| Compound | Space group | Method | Estimated energy band gap [eV] |
|---|---|---|---|
| Eu<sub>4</sub>BiNiBe | P2<sub>1</sub>/c | ML-DFT-HSE06 | 0.00 |
| LaWN3 | Pca21 | ML-DFT-HSE06 | 1.73 |
| YCaF4 | I41/a | ML-DFT-HSE06 | 2.16 |
| ordered SrSe<sub>0.8</sub>S<sub>0.2</sub> | Immm | ML-DFT-HSE06 | 3.10 |
| RuHfSr<sub>2</sub>O<sub>6</sub> | I4/m | ML-DFT-HSE06 | 0.94 |
| SnPSe3 | R-3 | ML-HSE06+D3 | 1.40 |
| CsCeCuI6 | C2 | ML-DFT-HSE06 | 1.48 |
| BiCs<sub>3</sub>Te<sub>3</sub> | Pnma | ML-DFT-HSE06 | 1.99 |